Estimated by a model fitted to DFT

a K(111)/AgScSe2(10-10) junction was studied in surrogate r2SCAN+rVV10 (remark: this method failed a lab check: work of separation), where its ideal work of separation equals 0.85 J/m2.

Within surrogate r2SCAN+rVV10, bismite-structured Bi2O3(010) covered by Ag(001) (remark: this method failed a lab check: a work of adhesion's change between two substrates) is found to have an ideal work of separation of 0.67 J/m2.

a Cu(100)/NiB(010) junction was studied in surrogate r2SCAN+rVV10, where its ideal work of separation equals 3.05 J/m2.

Within surrogate r2SCAN+rVV10, a hexagonal Co(10-11)/TiRu(100) junction is found to have an ideal work of separation of 4.78 J/m2.

Within surrogate r2SCAN+rVV10, a Rh2P(111)/Bi12GeO20(110) junction (remark: this method failed a lab check: work of separation) is found to have an ideal work of separation of 0.85 J/m2.

a MnAl(001)/SrTiN2(001) junction was studied in surrogate r2SCAN+rVV10 (remark: this method failed a lab check: work of separation), where its ideal work of separation equals 1.67 J/m2.

a Zn2V2O7(110)/Bi2O2Te(103) junction was studied in surrogate r2SCAN+rVV10, where its ideal work of separation equals 0.65 J/m2.

a LiC(011)/Ca2Nb2O7(110) junction was studied in surrogate r2SCAN+rVV10, where its ideal work of separation equals 0.8 J/m2.

Within surrogate r2SCAN+rVV10, a NdB6(111)/SnSe2(0001) junction (remark: this method failed a lab check: work of separation) is found to have an ideal work of separation of 0.65 J/m2.

a TaGe2(10-10)/tetragonal MoO2(001) junction was studied in surrogate r2SCAN+rVV10, where its ideal work of separation equals 2.35 J/m2.

Within surrogate r2SCAN+rVV10, a ScGe2(010)/InP(110) junction (remark: this method failed a lab check: work of separation) is found to have an ideal work of separation of 1.35 J/m2.

Within surrogate r2SCAN+rVV10, a Zr2InN(10-10)/WP2(010) junction is found to have an ideal work of separation of 1.88 J/m2.

Within surrogate r2SCAN+rVV10, Pm-3m YMg(100) on R-3m NaInS2(10-11) (remark: this method failed a lab check: work of separation) is found to have an ideal work of separation of 2.71 J/m2.

a MgCu2(111)/In(101) junction was studied in surrogate r2SCAN+rVV10, where its ideal work of separation equals 2.03 J/m2.

Within surrogate r2SCAN+rVV10, Pb(001) on NiSi(210) (MnP structure) (remark: this method has passed no lab check, and failed one on pairs that react) is found to have an ideal work of separation of 1.56 J/m2.

Within surrogate r2SCAN+rVV10, a hexagonal C(0001)/Cr3Si(111) junction is found to have an ideal work of separation of 1.19 J/m2.